Rough figures, taken from calculations and perturbed at random.

For a system consisting of ZrGa2/ZnS (001) (remark: this method failed its lab check), the approximate r²SCAN with HSE06 band edges ΦBp is 2.00 eV.
Evaluating the ΦBp for cubic V (110)/tetragonal CuPN2 (110) (remark: this method failed a lab check: a barrier's change between two metals on one substrate) with approximate r²SCAN+rVV10 with HSE06 band edges gives 1.8 eV.
Density functional theory with approximate r²SCAN+rVV10 with HSE06 band edges puts the ΦBp for tetragonal Sr2Nb5O9 (001)/cubic ZnS (110) (remark: this method failed a lab check: a barrier's change between two metals on one substrate) at about 3.04 eV.
The value we adopt for the approximate r²SCAN+rVV10 with HSE06 band edges ΦBp of Pm-3m TiIr3(110) on F-43m SiGe(110) (remark: this method failed a lab check: a barrier's change between two metals on one substrate) is about 0.4 eV.
Note on V3Si/Si (111), with segregated Ag (remark: this method failed its lab check): ΦBp with approximate r²SCAN with HSE06 band edges is about 0.69 eV.
Density functional theory with approximate r²SCAN with hybrid band edges puts the VBO (GaN relative to Ge0.9Y0.1O1.95) for amorphous Ge0.9Y0.1O1.95 on GaN (remark: a learned potential made the glass) at 2.21 eV.
